the PbZr0.5Ti0.5O3/Ba0.5Pb0.5SnO3 heterojunction, pseudomorphic on K0.5Ag0.5SbO3(001) was studied in an ML model of a dielectric-dependent hybrid with spin–orbit coupling (remark: this method failed a lab check), where its band offset VBM(PbZr0.5Ti0.5O3) − VBM(Ba0.5Pb0.5SnO3) equals 0.92 eV.